Estimates, from a fitted model

For each compound: ML-estimated highest phonon frequency [meV]; ML-estimated average volume per atom [Å³]; ML-estimated modulus of rigidity [gigapascals]; ML-estimated thermal conductivity k [W m⁻¹ K⁻¹]; ML-estimated formation enthalpy [eV/atom]
Nd2Re2O7 (Fd-3m, No. 227): 90.6, 12.77, 80, 3.33, -2.67
Na2V3O8: 117, 12.77, 26.1, 2.44, -2.43
Ce0.1Gd0.9: 15.5, 33.3, 21.3, 5.8, -0.09
Li2Se2O7: 124, 12.64, 19.7, 2.26, -1.27
NaTaBr6: 31.0, 31.1, 5.6, 0.65, -1.25
Rb2KIn0.97Ce0.03F6: 62.1, 18.98, 16.9, 1.50, -3.00
Ce5V2Br9: 29.1, 29.9, 14.6, 1.18, -1.78
CoSi0.3Ge0.7: 49.3, 12.24, 89, 4.86, -0.29
Ce0.8Zr0.2O2: 72.2, 13.21, 81, 5.8, -3.76
Mg3ZrMnGeTe8: 34.4, 28.9, 18.5, 0.71, -0.77
Mn0.9Fe0.1CO3: 180, 10.37, 45.0, 4.16, -1.81
CsNiC2: 234, 25.4, 13.3, 4.57, 0.13
Cu2MnGeTe4: 29.4, 27.3, 18.9, 2.32, -0.23
Hf0.9Zr0.1Ag2S3: 43.4, 20.5, 19.8, 0.406, -0.93
Na2MgF4 (P2_1/c, No. 14): 65.6, 11.99, 31.6, 4.45, -3.41
GaGe2: 31.7, 20.7, 33.1, 22.7, -0.02